Predictions of a model fitted to DFT for materials that may not exist:

Calculations on amorphous Al40Ti32Sc28 oxynitride with 25% N with ML-DFT (r2SCAN) (remark: a learned potential made the glass) yield an estimated gap with tail states of 2.47 eV. Calculations on amorphous Sb91La5Mg4 oxide with ML-DFT (r2SCAN) (remark: a learned potential made the glass) yield an estimated gap with tail states of 2.40 eV. Calculations on a-Ge0.5Ta0.46Sr0.04O2.19 with ML-DFT (r2SCAN) (remark: a learned potential made the glass) yield an estimated gap with tail states of 3.84 eV. With ML-hybrid DFT (HSE06), we obtain for a-Ge0.41Se0.3Te0.19Si0.1 (remark: a learned potential made the glass) an estimated gap without tail states of 1.62 eV. Calculations on a-La0.65Sr0.35O1.33 with ML-hybrid DFT (HSE06) (remark: a learned potential made the glass) yield an estimated gap with tail states of 4.28 eV. Calculations on amorphous Ge58Ti34Mg8 oxide with ML-hybrid DFT (HSE06) (remark: a learned potential made the glass) yield an estimated gap with tail states of 4.45 eV. Calculations on a-Si0.48Y0.24Al0.2Ti0.08O1.78 with ML-DFT (r2SCAN) (remark: a learned potential made the glass) yield an estimated gap with tail states of 3.49 eV. With ML-r2SCAN+D3, we obtain for amorphous As36Ge32Te17Se15 (remark: a learned potential made the glass) an estimated gap without tail states of 1.17 eV. Calculations on amorphous silicon yttrium aluminum tantalum oxynitride (Y/(Si+Y+Al+Ta) = 0.08, Al/(Si+Y+Al+Ta) = 0.07, Ta/(Si+Y+Al+Ta) = 0.06, N/(N+O) = 0.05) with ML-hybrid DFT (HSE06) (remark: a learned potential made the glass) yield an estimated gap with tail states of 4.93 eV. With ML-DFT (r2SCAN), we obtain for a-Ge0.45Sr0.28La0.27O1.58 (remark: a learned potential made the glass) an estimated gap with tail states of 3.91 eV. Calculations on amorphous As40Sb12Se48 with ML-hybrid DFT (HSE06) (remark: a learned potential made the glass) yield an estimated gap without tail states of 1.97 eV. With ML-hybrid DFT (HSE06), we obtain for amorphous silicon titanium oxynitride (Ti/(Si+Ti) = 0.38, N/(N+O) = 0.29) (remark: a learned potential made the glass) an estimated gap with tail states of 3.03 eV. Calculations on amorphous silicon titanium aluminum oxynitride (Ti/(Si+Ti+Al) = 0.14, Al/(Si+Ti+Al) = 0.14, N/(N+O) = 0.4) with ML-hybrid DFT (HSE06) (remark: a learned potential made the glass) yield an estimated gap with tail states of 3.08 eV. Calculations on amorphous As96Mg4 oxide with ML-hybrid DFT (HSE06) (remark: a learned potential made the glass) yield an estimated gap with tail states of 4.31 eV. Calculations on amorphous As78Al22 oxide with ML-DFT (r2SCAN) (remark: a learned potential made the glass) yield an estimated gap with tail states of 3.43 eV. Calculations on amorphous Si67Sc33 oxynitride with 38% N with ML-DFT (r2SCAN) (remark: a learned potential made the glass) yield an estimated gap with tail states of 3.11 eV. Calculations on a-S0.72Ga0.15Sb0.13 with ML-hybrid DFT (HSE06) (remark: a learned potential made the glass) yield an estimated gap without tail states of 1.97 eV. Calculations on a-O0.49Sb0.28Si0.11Se0.07Te0.05 with ML-r2SCAN+D3 (remark: a learned potential made the glass) yield an estimated gap without tail states of 2.12 eV. Calculations on amorphous Ge22As18Te48Se12 with ML-r2SCAN+D3 (remark: a learned potential made the glass) yield an estimated gap without tail states of 1.07 eV. Calculations on amorphous silicon tantalum oxynitride (Ta/(Si+Ta) = 0.03, N/(N+O) = 0.27) with ML-DFT (r2SCAN) (remark: a learned potential made the glass) yield an estimated gap with tail states of 3.02 eV. Calculations on amorphous lanthanum silicon titanium oxynitride (Si/(La+Si+Ti) = 0.36, Ti/(La+Si+Ti) = 0.14, N/(N+O) = 0.06) with ML-hybrid DFT (HSE06) (remark: a learned potential made the glass) yield an estimated gap with tail states of 4.45 eV. With ML-r2SCAN+D3, we obtain for a-S0.41Sb0.27As0.17Ge0.08Se0.07 (remark: a learned potential made the glass) an estimated gap without tail states of 1.62 eV. With ML-hybrid DFT (HSE06), we obtain for a-Si0.56Ta0.2Sr0.19Al0.05O1.89 (remark: a learned potential made the glass) an estimated gap with tail states of 5.19 eV. Calculations on a-Te0.87Sr0.13O1.87 with ML-hybrid DFT (HSE06) (remark: a learned potential made the glass) yield an estimated gap with tail states of 3.38 eV. Calculations on a-Ti0.6La0.28Si0.12O1.86 with ML-hybrid DFT (HSE06) (remark: a learned potential made the glass) yield an estimated gap with tail states of 4.37 eV. With ML-hybrid DFT (HSE06), we obtain for amorphous Si95La5 oxynitride with 40% N (remark: a learned potential made the glass) an estimated gap with tail states of 4.40 eV. Calculations on a-Mg0.47Si0.31Al0.15Y0.07O1.42 with ML-DFT (r2SCAN) (remark: a learned potential made the glass) yield an estimated gap with tail states of 4.20 eV. With ML-r2SCAN+D3, we obtain for a-S0.74Si0.17Sb0.09 (remark: a learned potential made the glass) an estimated gap without tail states of 2.25 eV. Calculations on a-Te-As (20 at.% As, balance Te) with ML-r2SCAN+D3 (remark: a learned potential made the glass) yield an estimated gap without tail states of 0.88 eV. Calculations on amorphous Sr55Al31Ti14 oxide with ML-DFT (r2SCAN) (remark: a learned potential made the glass) yield an estimated gap with tail states of 3.58 eV. Calculations on a-Al0.46Si0.38Y0.16O1.69 with ML-DFT (r2SCAN) (remark: a learned potential made the glass) yield an estimated gap with tail states of 4.52 eV. With ML-hybrid DFT (HSE06), we obtain for a-Sr0.55Al0.2Si0.13Ta0.12O1.41 (remark: a learned potential made the glass) an estimated gap with tail states of 4.95 eV.